A fitted model's guesses for real and hypothetical materials

Formula; Space group; System; Functional; Remark; Result
CdAl4Sb4Te; Cm; -; ML-r2SCAN meta-GGA; -; E_f -0.30 eV/atom
AgMg(110) bonded to potassium bromide (001); -; -; ML-r²SCAN+rVV10 with HSE06 band edges; -; n-type Schottky barrier 1.99 eV
BaZnS₂; Pmc2₁, no. 26; -; ML-HSE06, on the structure from r²SCANh; -; high-frequency dielectric constant (HSE06) 5.04
amorphous titanium germanium tantalum oxide (Ge/(Ti+Ge+Ta) = 0.33, Ta/(Ti+Ge+Ta) = 0.12); -; -; ML-r²SCAN with HSE06's shift; "a learned potential made the glass; this method failed a lab check"; predicted optical band gap (Tauc) 4.31 eV
Fd3̄m ScNi₂(111) deposited on R3̄m GST124(0001); -; -; ML-r²SCAN+rVV10 with HSE06 band edges; this method failed a lab check; n-type Schottky barrier -0.01 eV
SrHg3Ti4O12; R3; -; ML-HSEsol; -; predicted E_gap 3.21 eV
Al₄Co₂Cu₉Pt₃; P4̄m2, no. 115; -; ML-r²SCAN, quasi-harmonic to first order; -; mean linear thermal expansion coefficient at 300 K from r2SCAN 12.4 ppm/K
amorphous Si49Al23Zn16La12 oxide; -; -; ML-r²SCAN+rVV10; a learned potential made the glass; material density 3.42 g/cc
BaCaSn₂WN₆; P1̄, no. 2; -; ML-r2SCAN meta-GGA; -; electronic dielectric permittivity εel (r2SCAN meta-GGA) 5.42
Ga₀.₉Sc₀.₁O₀.₉₁N₀.₃₉ gate dielectric on gallium nitride; -; -; ML-r²SCAN with hybrid band edges; "a learned potential made the glass; this method failed a lab check"; electron tunneling barrier 0.23 eV
ruthenium(0001) bonded to tantalum pentoxide (100); -; -; ML-r²SCAN+rVV10 with HSE06 band edges; -; n-type Schottky barrier 1.21 eV
Y2Se3; Fddd; Cl on Se's site; ML-DD-RSH-CAM; further charges may be stable; trap level Et − Ev (+/0) 2.41 eV
tantalum(110) bonded to 4H-structured silicon carbide (112̄0); -; -; ML-r²SCAN+rVV10; this method failed a lab check; W_sep 4.15 J m-2
tantalum(110) bonded to aluminum phosphate (101̄2); -; -; ML-r²SCAN+rVV10; this method failed a lab check; W_sep 1.47 J m-2
AlSb₀.₅₆₂₅P₀.₄₃₇₅/gallium arsenide interface on a (001) GaAs substrate; -; -; ML-HSE06 + spin-orbit coupling; this method failed a lab check; ΔEv (AlP₀.₄₃₇₅Sb₀.₅₆₂₅ relative to GaAs) 0.18 eV
V₂WO₈; Cmm2, no. 35; -; ML-HSE06 hybrid DFT; -; predicted E_gap 2.26 eV